Estimated by a model fitted to DFT

With ML-predicted r²SCAN+rVV10, we obtain for Be(0001) on Li-ended LiAlO2(101) (γ-LiAlO2 structure) (remark: this method failed a lab check: a work of adhesion's change between two substrates) a W_sep of 0.72 J/m^2. Calculations on InN(0001)A on a BAs(111)B substrate with ML-predicted r²SCAN+rVV10 yield a W_sep of 4.45 J/m^2. With ML-predicted r²SCAN+rVV10, we obtain for SrHCl(001) on a NaRhO2(10-14) substrate a W_sep of 0.32 J/m^2. With ML-predicted r²SCAN+rVV10, we obtain for LiGa(111) on a NbGa3(112) substrate a W_sep of 1.48 J/m^2. With ML-predicted r²SCAN+rVV10, we obtain for Ti6O(10-10) on an YB12(111) substrate a W_sep of 7.27 J/m^2. With ML-predicted r²SCAN+rVV10, we obtain for Na2PtO2(010) on a C-type Pr2O3(110) substrate a W_sep of 1.28 J/m^2. With ML-predicted r²SCAN+rVV10, we obtain for NdZn(100) on a hexagonal MoTe2(0001) substrate (remark: this method failed a lab check: work of separation) a W_sep of 1.28 J/m^2. Calculations on Nb3Si2(100) on a SrZrN2(10-14) substrate with ML-predicted r²SCAN+rVV10 (remark: this method failed a lab check: work of separation) yield a W_sep of 2.36 J/m^2. Calculations on I41/a SrZnF4(001) on F-43m GaP(100) with ML-predicted r²SCAN+rVV10 yield a W_sep of 1.08 J/m^2. With ML-predicted r²SCAN+rVV10, we obtain for SrMg2Bi2(0001) on a BiNbO4(010) substrate a W_sep of 0.97 J/m^2. Calculations on hexagonal C(0001) on a LaPd3(100) substrate with ML-predicted r²SCAN+rVV10 yield a W_sep of 0.84 J/m^2. With ML-predicted r²SCAN+rVV10, we obtain for LaRh(111) on a ThSe(100) substrate a W_sep of 1.56 J/m^2. Calculations on Fm-3m Ca(111) on Pmmn RuB2(100) with ML-predicted r²SCAN+rVV10 yield a W_sep of 2.5 J/m^2. With ML-predicted r²SCAN+rVV10, we obtain for YTaO4(001) on a rhombohedral Al2O3(11-23) substrate a W_sep of 1.57 J/m^2. Calculations on bcc W(110) on a TaNi3(010) substrate with ML-predicted r²SCAN+rVV10 yield a W_sep of 5.32 J/m^2. Calculations on MgB2(10-11) on a TiRe(111) substrate with ML-predicted r²SCAN+rVV10 yield a W_sep of 3.87 J/m^2. With ML-predicted r²SCAN+rVV10, we obtain for MoSi2(110) on a Na2Te(111) substrate (remark: this method failed a lab check: work of separation) a W_sep of 0.62 J/m^2. With ML-predicted r²SCAN+rVV10, we obtain for SrF2(111) on a Be2C(111) substrate a W_sep of 0.58 J/m^2. Calculations on ZrB2(10-11) on an Ac(111) substrate with ML-predicted r²SCAN+rVV10 yield a W_sep of 2.3 J/m^2. Calculations on Y2C3(100) on a SrSnO3(010) substrate with ML-predicted r²SCAN+rVV10 (remark: this method failed a lab check: work of separation) yield a W_sep of 3.11 J/m^2. Calculations on Sb2S3(101) on a NaLuS2(10-14) substrate with ML-predicted r²SCAN+rVV10 yield a W_sep of 0.49 J/m^2. With ML-predicted r²SCAN+rVV10, we obtain for BAsO4(100) on a PtS(001) substrate a W_sep of 0.52 J/m^2. Calculations on ThTe(111) on a TiAl(110) substrate with ML-predicted r²SCAN+rVV10 yield a W_sep of 2.04 J/m^2. With ML-predicted r²SCAN+rVV10, we obtain for Ti2O(0001) on a Hf5Al3N(10-10) substrate a W_sep of 4.02 J/m^2. With ML-predicted r²SCAN+rVV10, we obtain for FeNi(101) on a β-W(110) substrate a W_sep of 4.57 J/m^2. With ML-predicted r²SCAN+rVV10, we obtain for Zr2Si(001) on a Co2FeGa(100) substrate a W_sep of 4.6 J/m^2. Calculations on BaAg2(011) on a WC(10-11) substrate with ML-predicted r²SCAN+rVV10 yield a W_sep of 1.79 J/m^2. With ML-predicted r²SCAN+rVV10, we obtain for fcc Co(111) on a BaTe2(100) substrate (remark: this method failed a lab check: work of separation) a W_sep of 1.41 J/m^2. With ML-predicted r²SCAN+rVV10, we obtain for TiAl(101) on a BiAlO3(11-20) substrate (remark: this method failed a lab check: work of separation) a W_sep of 3.15 J/m^2. Calculations on LuS(100) on a FeSi(110) substrate with ML-predicted r²SCAN+rVV10 (remark: this method failed a lab check: work of separation) yield a W_sep of 2.33 J/m^2. With ML-predicted r²SCAN+rVV10, we obtain for Cu(110) on a HfMo2(111) substrate a W_sep of 3.89 J/m^2. Calculations on NiSb2(101) on an Al(111) substrate with ML-predicted r²SCAN+rVV10 yield a W_sep of 1.34 J/m^2.